# Predictions of a model fitted to DFT for possibly hypothetical materials (not first-principles results)

ML-r²SCAN+SOC run on Fr2LiPaBe8V2S14 [P2] finished: k-linear conduction-band spin-splitting coefficient = 0.1117 eV Å
ML-r²SCAN+SOC run on C18H9CsBrF2N3 [P-1] finished: k-linear conduction-band spin-splitting coefficient = 0.0000 eV Å
ML-r²SCAN+SOC run on caesium tetratitanate [C2/m] finished: k-linear conduction-band spin-splitting coefficient = 0.0000 eV Å
ML-r²SCAN+SOC run on RbNaInF5 [C2/c] finished: k-linear conduction-band spin-splitting coefficient = 0.0000 eV Å
ML-r²SCAN+SOC run on SrAgScSe3 [Pnma] finished: k-linear conduction-band spin-splitting coefficient = 0.0000 eV Å
ML-r²SCAN+SOC run on C15H12F2OSe [P-1] finished: k-linear conduction-band spin-splitting coefficient = 0.0000 eV Å
ML-r²SCAN+SOC run on K3HTh2O6 [C2/c] finished: k-linear conduction-band spin-splitting coefficient = 0.0000 eV Å
ML-r²SCAN+SOC run on FrRb2PtI5Cl8 [I4/mmm] finished: k-linear conduction-band spin-splitting coefficient = 0.0000 eV Å
ML-r²SCAN+SOC run on RbBaUCd2PO9 [P-1] finished: k-linear conduction-band spin-splitting coefficient = 0.0000 eV Å
ML-r²SCAN+SOC run on AgBiSi2S6 [C2/c] finished: k-linear conduction-band spin-splitting coefficient = 0.0000 eV Å
ML-r²SCAN+SOC run on Sr2InCu2AgF14 [P21/c] finished: k-linear conduction-band spin-splitting coefficient = 0.0000 eV Å
ML-r²SCAN+SOC run on NaLiCa4As2Cl16 [P-1] finished: k-linear conduction-band spin-splitting coefficient = 0.0000 eV Å